the BaO-terminated BaSnO3 (001)–Pd (001) interface was studied in ML-r2SCAN+rVV10 with HSE06 band edges, where its electron barrier equals 0.28 eV.
the Sc2Si2O7 (111)–Ni (111) interface was studied in ML-r2SCAN+rVV10 with HSE06 band edges, where its electron barrier equals 2.29 eV.